compound; theory; remark; separation work [J/m2]
F-43m ZnSe(110) on P213 PtAl(100); ML-r2SCAN+rVV10; this method failed a lab check; 1.0
film of orthorhombic bismuth trifluoride (010) on cubic nickel disilicide (110); ML-r2SCAN+rVV10; this method failed a lab check; 0.9
film of cubic YPt3(100) on cubic germanium(100); ML-r2SCAN+rVV10; this method failed a lab check; 3.5
Fm-3m ScN(100) on Pbcn MgNb2O6(010); ML-r2SCAN+rVV10; this method failed a lab check; 1.3
film of cubic niobium-germanium(100) on orthorhombic magnesium germanium nitride (120); ML-r2SCAN+rVV10; this method failed a lab check; 3.3
film of hexagonal sodium phosphide (0001) on rhombohedral nickel bromide (0001); ML-r2SCAN+rVV10; this method failed a lab check; 0.5
F-43m ZnTe(111)B on Cmm2 V2MoO8(010); ML-r2SCAN+rVV10; this method failed a lab check; 0.8
film of tetragonal TiAlN2(001) [rock salt (100)] on hexagonal cobalt(0001); ML-r2SCAN+rVV10; this method failed a lab check; 3.1
film of tetragonal tungsten monoboride (112) on tetragonal yttrium disilicide (001), coincidence cell 2; ML-r2SCAN+rVV10; this method failed a lab check; 2.8
film of cubic nickel disilicide (111) on tetragonal molybdenum disilicide (001); ML-r2SCAN+rVV10; this method failed a lab check; 2.5
P63/mmc Os(0001) on Pmmn CuTe(001); ML-r2SCAN+rVV10; this method failed a lab check; 1.5
film of cubic lithium(100) on cubic beryllium selenide (110); ML-r2SCAN+rVV10; this method failed a lab check; 0.8
film of rhombohedral sodium yttrium sulfide (10-14) on hexagonal technetium(0001); ML-r2SCAN+rVV10; this method failed a lab check; 1.6
film of orthorhombic iron diselenide (010) on rhombohedral La2GeI2(0001); ML-r2SCAN+rVV10; this method failed a lab check; 0.2
P213 RhSi(100) on Cmcm Nb2B3(010); ML-r2SCAN+rVV10; this method failed a lab check; 4.0
film of cubic zinc telluride (110) on orthorhombic lanthanum borate (101); ML-r2SCAN+rVV10; this method failed a lab check; 0.5
film of cubic tantalum carbide (100) on tetragonal zinc indium selenide (001); ML-r2SCAN+rVV10; this method failed a lab check; 1.0
film of cubic diiridium phosphide (100) on cubic copper(100); ML-r2SCAN+rVV10; this method failed a lab check; 4.3
film of tetragonal mercuric iodide (001) on rhombohedral bismuth selenide (0001); ML-r2SCAN+rVV10; this method failed a lab check; 0.2
film of orthorhombic vanadium monoboride (010) on hexagonal thallium(10-11), coincidence cell 3; ML-r2SCAN+rVV10; this method failed a lab check; 2.4
film of hexagonal chromium aluminum carbide (0001) on cubic gallium nitride (110); ML-r2SCAN+rVV10; this method failed a lab check; 3.4
film of rhombohedral alumina(01-12) on orthorhombic antimony trisulfide (101), coincidence cell 2; ML-r2SCAN+rVV10; this method failed a lab check; 0.5
film of monoclinic tantalum diarsenide (20-1) on cubic SiGe(110); ML-r2SCAN+rVV10; this method failed a lab check; 1.8
film of orthorhombic dinickel silicide (001) on rhombohedral cesium germanium iodide (11-20); ML-r2SCAN+rVV10; this method failed a lab check; 0.8
Pm-3n Mo3Si(100) on Cmc21 Si2N2O(110); ML-r2SCAN+rVV10; this method failed a lab check; 2.6
film of cubic copper(111) on rhombohedral KYS2(0001); ML-r2SCAN+rVV10; this method failed a lab check; 0.3
Fm-3m TiN(100) on R-3m LiPb(11-20), fit 2; ML-r2SCAN+rVV10; this method failed a lab check; 0.9
I4/m CsAgO(110) on Fm-3m TiC(100); ML-r2SCAN+rVV10; this method failed a lab check; 0.6
Pm-3m TiRe(111) on F-43m AlAs(110); ML-r2SCAN+rVV10; this method failed a lab check; 3.1
Pm-3m SrTiO3(100) on C2/m NbTe2(20-1); ML-r2SCAN+rVV10; this method failed a lab check; 0.4
P63/mmc Co(0001) on P212121 GeF2(101); ML-r2SCAN+rVV10; this method failed a lab check; 0.9
Fm-3m Mg2Si(110) on R-3c LaAlO3(10-14), fit 3; ML-r2SCAN+rVV10; this method failed a lab check; 1.5